Within ML-r²SCAN+rVV10, tetragonal Na$_2$IrBr$_5$Cl in I4mm, tetragonal is found to have an enthalpy of formation of -0.97 eV per atom.
Within ML-r²SCAN, HfNb on amorphous ZrO2 (remark: a learned potential made the glass) is found to have an unrelaxed work of separation of 4.10 J m⁻².
Within ML-r²SCAN, monoclinic Ni$_3$Ge$_2$Cl$_2$O$_{14}$ in C2/c, monoclinic is found to have an estimated band gap of 2.20 eV.
Within ML-r²SCAN+rVV10 with HSE06 band edges, the ZrO$_2$(001) (P4$_2$/nmc)/ZnSnAs$_2$(101) (I$\bar{4}$2d) heterojunction, fit 2 is found to have a VBO (ZrO$_2$ relative to ZnSnAs$_2$) of -3.99 eV.